# Approximate values from a learned model for materials that may not exist

ML-r2SCAN+U shifted to the HSE06 gap run on RbMnCr2O8 in P-1 finished: double refraction for 589 nm light = 0.145
ML-r2SCAN+U+rVV10 shifted to the HSE06 gap run on V2BrCl3 in C2/m finished: double refraction for 589 nm light = 0.073